Crystal	Symmetry	System	Functional	Remark	Result
amorphous Si62B27Al11 oxide	-	-	ML-r²SCAN+rVV10	a learned potential made the glass	mass density ρ<sub>m</sub> 2.14 g cm⁻³
Nb(110) on Li3PO4(110) (lithiophosphate structure)	-	-	ML-r²SCAN+rVV10 with HSE06 band edges	-	Φ<sub>Bn</sub> 3.61 eV
cesium gadolinium fluoride CsGdF<sub>4</sub>	Pnma	F antisite on the Cs site (F<sub>Cs</sub>), defect formation energy minimized over growth conditions	ML-r²SCAN with HSE06 band edges	further charges may be stable	midgap formation energy -0.13 eV
rhodium aluminum boride Rh<sub>3</sub>Al<sub>2</sub>B<sub>2</sub>	Cmmm	(110) face	ML-DFT (r2SCAN)	-	work function Φ 4.73 eV
YAu<sub>4</sub>Sn intermetallic	P6/mmm	-	ML-DFT (r2SCAN)	-	E<sub>form</sub> -0.45 eV per atom
neodymium actinium beryllium oxide NdAcBe<sub>2</sub>O<sub>5</sub>	P2<sub>1</sub>/c	(100) face	ML-DFT (r2SCAN)	-	surface energy σ 1.15 J/m²
junction between Sr<sub>x</sub>Ca<sub>1−x</sub>TiO<sub>3</sub> (x = 0.5) and SrSn<sub>x</sub>Ti<sub>1−x</sub>O<sub>3</sub> (x = 0.25), coherently strained to (001)-oriented KTa<sub>0.75</sub>Sb<sub>0.25</sub>O<sub>3</sub>	-	-	an ML model of a dielectric-dependent hybrid with spin–orbit coupling	this method failed a lab check	CBM of SrSn<sub>0.25</sub>Ti<sub>0.75</sub>O<sub>3</sub> relative to Sr<sub>0.5</sub>Ca<sub>0.5</sub>TiO<sub>3</sub> 0.00 eV
non-crystalline GeSiSe (atomic ratio Ge:Si:Se = 19:37:44)	-	-	ML-r²SCAN+rVV10	a learned potential made the glass	mass density ρ<sub>m</sub> 3.72 g cm⁻³